Approximate values: calculated results with some random noise added.

The predicted (0/−) defect level above the top of the valence band for the Sc–Ti complex (Sc(Hf)–Ti(Hf)) in ordered Hf0.5Zr0.5O2 (No. 7, ordered alloy structure), using approximate r²SCAN, is about -0.21 eV.
Result for a missing Ti atom in rutile titanium dioxide (remark: sensitive to the host's soft mode; the host may rearrange around v_Ti(0)), approximate r²SCAN level, (0/4−) defect level above the top of the valence band: about -0.1 eV.
For the H–H complex (H(i)–H(i)) in sinoite (disilicon dinitride oxide) (remark: the host may rearrange around H_i–H_i(-2)), the (0/2−) defect level above the top of the valence band expected from approximate r²SCAN is about 4.85 eV.
Our approximate r²SCAN estimate of the (−/2−) defect level above the top of the valence band for Sc on Hf's site next to Si on Hf's site in HfO2 (Pca21) is about 4.22 eV.
In approximate HSE06, the (4+/2+) defect level above the top of the valence band associated with Li on Ga's site next to P on N's site in wurtzite GaN (P63mc) (remark: Li_Ga–P_N(+4) can rearrange into a lower defect; Li_Ga–P_N(+4) has rearranged away from the named sites; Li_Ga–P_N(+2) can rearrange into a lower defect; Li_Ga–P_N can rearrange into a lower defect) is about -0.43 eV.
Question: For the Fe–Sn complex (Fe(Ga)–Sn(Ga)) in beta-gallium oxide (No. 12), what is the (+/0) defect level above the top of the valence band in approximate HSE06? Answer: about 3.5 eV.
What does approximate HSE06 give for the (2+/0) defect level above the top of the valence band of the Bi–F complex (Bi(Si)–F(i)) in silicon? 0.10 eV.
For the (+/0) defect level above the top of the valence band of the Ge–Mn complex (Ge(Ga)–Mn(Ga)) in gallium nitride, approximate HSE06 yields about 1.4 eV.
Approximate r²SCAN (0/−) defect level above the top of the valence band for Mg on Ga's site next to Si on As's site in zinc-blende GaAs (F-43m): 0.61 eV.
As for the N–N complex (N(Se)–N(Se)) in zinc selenide (remark: the host may rearrange around N_Se–N_Se(+2)), the (2+/2−) defect level above the top of the valence band with approximate HSE06 comes out at 1.54 eV.
The approximate r²SCAN value of the (3+/+) defect level above the top of the valence band for As vacancy in zinc-blende AlAs (F-43m) is about 0.4 eV.
This section concerns Si on In's site next to a vacancy of In in bixbyite In2O3 (Ia-3) (remark: the host may rearrange around Si_In–v_In(+3); the host may rearrange around Si_In–v_In(+2)), whose (3+/2+) defect level above the top of the valence band in approximate r²SCAN is -0.2 eV.
Approximate PBE0 predicts the (2−/3−) defect level above the top of the valence band for B vacancy in BN (F-43m) (remark: v_B(-3) may not be converged) to be about 3.9 eV.
For reference, the approximate r²SCAN (0/−) defect level above the top of the valence band for B on N's site next to interstitial H in h-BN (P63/mmc) is 2.6 eV.
For a missing O atom in m-hafnium oxide, approximate HSE06 gives the (2+/+) defect level above the top of the valence band as about 3.5 eV.
Entry for Al on Hf's site next to C on O's site in HfZrO4 (Pc, an ordered alloy): approximate PBE0 (3+/0) defect level above the top of the valence band = 4.07 eV.
Entry for substitutional Ag in silicon (remark: at or just beyond a band edge in HSE06): approximate r²SCAN (2+/+) defect level above the top of the valence band = -0.08 eV.
